Rough figures, taken from calculations and perturbed at random.

According to approximate DFT-HSE06, the pairing energy (neutral defects, isolated defects minus complex) for B on C's site next to a vacancy of Si in 3C-SiC (F-43m) (remark: B_C–v_Si(0) can rearrange into a lower defect; v_Si can rearrange into a lower defect) equals 2.11 eV.
In approximate DFT-HSE06, the pairing energy (neutral defects, isolated defects minus complex) associated with As on N's site next to Mg on Ga's site in wurtzite GaN (P63mc) (remark: As_N–Mg_Ga can rearrange into a lower defect) is about 1.0 eV.
The table lists the approximate DFT-HSE06 pairing energy (neutral defects, isolated defects minus complex) for a nearest-neighbor Se_S–O_S pair in 2H-MoS2 as 0.07 eV.
The pairing energy (neutral defects, isolated defects minus complex) that approximate DFT-HSE06 assigns to a nearest-neighbor Ta_Hf–Al_Hf pair in monoclinic HfO2 (P21/c) is 4.3 eV.
